Surrogate-model predictions for known or invented materials:

Crystal; Space group; Case; Method; Remark; Result
C6H8K2O8; P21/c; -; ML-r²SCAN+rVV10; -; average electron effective mass 6.8 m_0
amorphous Al-Mg-O (cation ratio Al:Mg = 74:26); -; -; an ML model of a learned potential; -; density 2.88 g/cc
interface of Ga₀.₀₆₂₅In₀.₉₃₇₅As with In₀.₃₇₅Ga₀.₆₂₅As₀.₃₁₂₅Sb₀.₆₈₇₅ on In₀.₆₈₇₅Al₀.₃₁₂₅Sb(001); -; -; ML-HSE06 + SOC; this method failed a lab check; conduction band offset ΔEc (positive if lower in In₀.₉₃₇₅Ga₀.₀₆₂₅As) 0.39 eV
In0.4375Al0.125Ga0.4375P/GaAs0.1875P0.8125 on InAs(001); -; -; ML-HSE06 + SOC; this method failed a lab check; valence band offset ΔEv (positive if lower in GaAs₀.₁₈₇₅P₀.₈₁₂₅) -0.28 eV
film of Ag (001) on ZrO2-terminated BaZrO₃ (001); -; -; ML-r²SCAN+rVV10 with HSE06 band edges; -; ΦBn 1.64 eV
MoSb; P6₃/mmc; Sb diffusion via vacancies, path: the easiest; ML-r²SCAN on a learned potential's paths; -; migration barrier 1.47 eV
ML MoSSe (S side down)/NbN (100) interface; -; -; ML-r²SCAN+rVV10 with HSE06 band edges; this method failed a lab check; ΦBn 0.31 eV
K₂Sn₃Bi₁₂; I4/m; -; ML-r²SCAN+rVV10; -; G 10.8 GPa
CoNiPdPt8; R-3m; -; ML-r2SCAN; -; ΔHf -0.07 eV/atom
Sc₂NiGe(102) surface; P2₁/m; -; ML-r2SCAN; -; E_vac − EF 3.84 eV
In0.75Ga0.25As0.8125Sb0.1875/AlP on GaAs(001); -; -; ML-HSE06 + SOC; this method failed a lab check; conduction band offset ΔEc (positive if lower in In₀.₇₅Ga₀.₂₅As₀.₈₁₂₅Sb₀.₁₈₇₅) 0.20 eV
amorphous nickel-titanium-tungsten-silicon (54 at.% Ni, 29 at.% Ti, 10 at.% W and 7 at.% Si); -; -; ML-r2SCAN; "a learned potential made the glass; the modulus is about 15% above a fully relaxed glass's"; tensile modulus 138 GPa